Estimates for ideal, clean interfaces

R3̄m SrSn₂As₂(0001)/Pm3̄m YB₆(111)
functional: surrogate r2SCAN+rVV10
work of separation: 0.56 J m-2

Fm3̄m Au(111)/P6₃/mmc ZrNi₃(101̄0)
functional: surrogate r2SCAN+rVV10
work of separation: 3.32 J m-2

Pm-3m HoTl(100) on I-42m Cu2ZnGeS4(001)
functional: surrogate r2SCAN+rVV10
remark: this method failed a lab check: work of separation
work of separation: 3.29 J m-2

Fm3̄m CoSi₂(110)/Fm3̄m NaCl(110)
functional: surrogate r2SCAN+rVV10
remark: this method failed a lab check: work of separation
work of separation: 0.59 J m-2

Fm3̄m TbN(100)/R3̄m BaGeF₆(101̄0)
functional: surrogate r2SCAN+rVV10
work of separation: 0.89 J m-2

I4/mcm Fe₂B(101)/P6₃/mmc Re(101̄1)
functional: surrogate r2SCAN+rVV10
work of separation: 5.09 J m-2

P6̄m2 ZrTe(112̄0)/Pm3̄m Ba₃SnO(111)
functional: surrogate r2SCAN+rVV10
work of separation: 1.74 J m-2

Fm3̄m VN(100)/R3̄m Bi(011̄2)
functional: surrogate r2SCAN+rVV10
work of separation: 0.8 J m-2

P6/mmm LaGa2(10-11) on P2/c Lu2WO6(001)
functional: surrogate r2SCAN+rVV10
remark: this method failed a lab check: work of separation
work of separation: 1.42 J m-2

Pm3̄m SrMg(111)/P4̄2₁c Pd₄S(001)
functional: surrogate r2SCAN+rVV10
work of separation: 3.36 J m-2

Pm-3m SrTl(110) on I4mm BaSrTi2O6(110) [perovskite (100)]
functional: surrogate r2SCAN+rVV10
remark: this method failed a lab check: work of separation
work of separation: 1.69 J m-2

P6/mmm ZrB₂(0001)/I4₁/a CaWO₄(001)
functional: surrogate r2SCAN+rVV10
remark: this method failed a lab check: work of separation
work of separation: 1.98 J m-2

Pnnm NiSb₂(110)/R3̄m MoB₂(011̄2)
functional: surrogate r2SCAN+rVV10
work of separation: 2.76 J m-2

P2/c LuTaO₄(010)/I4₁/a SrZnF₄(112)
functional: surrogate r2SCAN+rVV10
work of separation: 1.52 J m-2

P31c Ge₃N₄(101̄0)/P4/nmm AgLaOS(102)
functional: surrogate r2SCAN+rVV10
work of separation: 1.32 J m-2

Si₃N₄(0001) (β-silicon nitride structure)–AgMg(110) interface
functional: surrogate r2SCAN+rVV10
remark: this method failed its lab check
work of separation: 1.72 J m-2